Surrogate-model predictions for materials that may not exist (not first-principles results).

With ML-r2SCAN+rVV10, we obtain for Sn(100)/TbPO₄(110) (remark: this method failed a lab check) a work of separation of 0.42 J/m².